Surrogate-model predictions

| crystal | symmetry | system | method | remark | result |
|---|---|---|---|---|---|
| Ga$_2$O$_3$ | C2/m | Bi$_\text{i}$ diffusion, β-phase, q = +5 | estimated r2SCAN | - | migration barrier 1.84 eV |
| 4H-SiC | - | boron incorporated on the silicon sublattice complexed with rhenium incorporated on the carbon sublattice | surrogate HSE06 | - | association energy for (B$_\text{Si}$–Re$_\text{C}$)$^{2+}$ formed from B$_\text{Si}^{-}$ + Re$_\text{C}^{3+}$ (energy cost of separating the pair) 3.02 eV |
| anatase TiO$_2$ | - | fluorine incorporated on the oxygen sublattice complexed with molybdenum incorporated on the titanium sublattice | ML-predicted HSE06 | - | association energy for (F$_\text{O}$–Mo$_\text{Ti}$)$^{3+}$ formed from F$_\text{O}^{+}$ + Mo$_\text{Ti}^{2+}$ (energy cost of separating the pair) -0.33 eV |
| BN | F-43m | S on N's site next to interstitial vanadium (V, which isn't a vacancy) | ML-HSE06 | - | association energy for neutral pair from neutral constituents (energy cost of separating the pair) 2.17 eV |
| c-BAs | - | iron incorporated on the boron sublattice complexed with molybdenum incorporated on the boron sublattice | ML-predicted HSE06 | - | association energy for (Fe$_\text{B}$–Mo$_\text{B}$)$^{-}$ formed from Fe$_\text{B}^{-}$ + Mo$_\text{B}^{0}$ (energy cost of separating the pair) 0.32 eV |
| monoclinic HfO2 | P21/c | Al on Hf's site next to Re on Hf's site | surrogate HSE06 | shallow levels aren't counted | (+/2+) CTL above the VBM 2.23 eV |
| romarchite (SnO) | - | indium incorporated on the tin sublattice complexed with yttrium incorporated on the tin sublattice | ML-HSE06 | - | association energy for neutral pair from neutral constituents (energy cost of separating the pair) 0.85 eV |
| monoclinic ZrO2 | P21/c | Sc on Zr's site next to interstitial O | ML-estimated HSE06 | shallow levels aren't counted | (3-/-) CTL above the VBM 2.68 eV |
| Ge | - | tellurium substitutional complexed with an interstitial chlorine atom | ML-estimated HSE06 | - | association energy for (Te$_\text{Ge}$–Cl$_\text{i}$)$^{+}$ formed from Te$_\text{Ge}^{2+}$ + Cl$_\text{i}^{0}$ + e⁻ (energy cost of separating the pair) 0.73 eV |
| LiTaO$_3$ | R3c | As$_\text{i}$ diffusion, rhombohedral, q = -1 | ML-estimated r2SCAN | - | migration barrier 0.73 eV |
| tetragonal rutile SnO$_2$ | - | zinc incorporated on the tin sublattice complexed with an interstitial copper atom | ML-predicted HSE06 | - | association energy for Fermi level at the conduction band minimum (energy cost of separating the pair) 1.69 eV |
| bixbyite Sc$_2$O$_3$ | - | interstitial copper atom complexed with an interstitial nitrogen atom | ML-HSE06 | shallow levels aren't counted | (4+/5+) CTL above the VBM 0.07 eV |